| crystal | symmetry | theory | predicted electronic band gap [eV] |
|---|---|---|---|
| Li3Cd2Be8B3O16 | P-4 | ML-DD-RSH-CAM with spin-orbit coupling | 7.64 |
| Ga2GeS4 | C2/m | ML-HSE06 | 1.06 |
| NaRb2CrF6 | Fm-3m | ML-HSE06 | 5.91 |
| Ce2AgI6 | P21/c | ML-HSE06 | 1.83 |
| CaSn2Te3 | P-3m1 | ML-DD-RSH-CAM with spin-orbit coupling | 0.66 |
| K2IrO3 | Pm | ML-HSE06 | 1.92 |
| Cs2CeAcS4 | P2/m | ML-HSE06 | 3.02 |
| Li2La2PaSe6 | C2/m | ML-HSE06 | 1.92 |
| CoPbS3 | P42/mnm | ML-HSE06 | 0.00 |
| RhInO4 | Cmmm | ML-GW (G0W0@HSE06) | 1.09 |
| Mg5Ga10Se12O8 | Pmm2 | ML-HSE06 | 1.97 |
| Cs4Cu2Mg2In2Se5S3 | C2 | ML-HSEsol | 2.50 |
| Bi2TeMoW3Se4S9 | P-1 | ML-HSE06 | 1.07 |
| Ba2CoSbO6 | P-1 | ML-HSE06 | 2.92 |
| CaBr2F8 | I422 | ML-HSE06 | 5.03 |
| YTaN3 | P-421c | ML-HSE06 | 0.05 |
| Y2SiTe | P-31m | ML-HSE06 | 0.00 |
| Hg3Te2S | Cmc21 | ML-HSE06+D3 | 0.15 |
| LiZn2BO4 | Pc | ML-HSE06 | 4.80 |
| Ga3N4 | C2 | ML-HSE06 | 1.57 |
| HfPb2WO8 | I41/a | ML-DD-RSH-CAM with spin-orbit coupling | 2.30 |
| Cs2CdU3Te8 | R3m | ML-HSE06 | 1.31 |
| Sr(BF4)2 | P-4n2 | ML-G0W0 with spin-orbit coupling | 11.26 |
| C7H7Cl2CuN7 | P-1 | ML-HSE06 | 3.25 |